Estimated by a model fitted to DFT

WC-type ZrTe (10$\bar{1}$1) covered by hexagonal C (0001) / surrogate r2SCAN+rVV10 / work of separation 0.71 J m-2
Pm-3m SrHg(111) on I4/mcm TiSb2(110) / surrogate r2SCAN+rVV10 / work of separation 1.72 J m-2
rhombohedral LaAlO$_{3}$ (01$\bar{1}$2) covered by body-centered tetragonal In (001) / surrogate r2SCAN+rVV10 (remark: this method failed a lab check: work of separation) / work of separation 1.2 J m-2
rhombohedral NaRhO$_{2}$ (10$\bar{1}$4) covered by cubic ZrRu (100) / surrogate r2SCAN+rVV10 (remark: this method failed a lab check: work of separation) / work of separation 4.44 J m-2